Surrogate-model predictions

Within ML-predicted r²SCAN+rVV10, cubic TiW(110) [bcc (110)] deposited on cubic YZn(100) is found to have a work of separation of 3.32 J/m².

Fm-3m InTe(110) on Cmcm YGe3(010) was studied in ML-predicted r²SCAN+rVV10, where its work of separation equals 1.65 J/m².

Within ML-predicted r²SCAN+rVV10, cubic Mo(110) deposited on hexagonal MgTe(10-10) (remark: this method failed a lab check: work of separation) is found to have a work of separation of 1.51 J/m².

Within ML-predicted r²SCAN+rVV10, tetragonal NbRu(110) deposited on orthorhombic TiGe$_{2}$(001) is found to have a work of separation of 3.93 J/m².

Within ML-predicted r²SCAN+rVV10, tetragonal PrOCl(001) deposited on hexagonal BN(0001) is found to have a work of separation of 0.24 J/m².

Within ML-predicted r²SCAN+rVV10, Zn(0001)/Sr-terminated SrMoO$_{3}$(001) (remark: this method has passed no lab check, and failed one on pairs that react) is found to have a work of separation of 0.97 J/m².

tetragonal Pt$_{3}$Ge(101) deposited on tetragonal Gd$_{2}$BiO$_{2}$(001) was studied in ML-predicted r²SCAN+rVV10, where its work of separation equals 3.29 J/m².

Within ML-predicted r²SCAN+rVV10, orthorhombic PtGe$_{2}$(101) deposited on cubic ZrRh$_{3}$(100) is found to have a work of separation of 3.77 J/m².

Within ML-predicted r²SCAN+rVV10, Im-3m Na(110) on Pm-3m VTc(111) is found to have a work of separation of 1.45 J/m².

cubic ThSe(100) deposited on orthorhombic PtGeSe(010) was studied in ML-predicted r²SCAN+rVV10 (remark: this method failed a lab check: work of separation), where its work of separation equals 1.93 J/m².

cubic Au(111) deposited on orthorhombic TiSi(210) was studied in ML-predicted r²SCAN+rVV10, where its work of separation equals 2.25 J/m².

Within ML-predicted r²SCAN+rVV10, cubic YPd$_{3}$(110) deposited on cubic GaAs(110) (remark: this method failed a lab check: work of separation) is found to have a work of separation of 2.23 J/m².

Within ML-predicted r²SCAN+rVV10, monoclinic Ti$_{8}$Se$_{3}$(001) deposited on hexagonal Ru(10-10) is found to have a work of separation of 4.42 J/m².

cubic Ag$_{2}$O(110) deposited on tetragonal SnO$_{2}$(100) was studied in ML-predicted r²SCAN+rVV10, where its work of separation equals 1 J/m².

Ce(111)/polar orthorhombic hafnia-structured ZrO$_{2}$(110) was studied in ML-predicted r²SCAN+rVV10 (remark: this method failed a lab check: a work of adhesion's change between two substrates), where its work of separation equals 2.05 J/m².

Within ML-predicted r²SCAN+rVV10, tetragonal TiAl$_{3}$(001) deposited on rhombohedral Bi(0001) is found to have a work of separation of 1.32 J/m².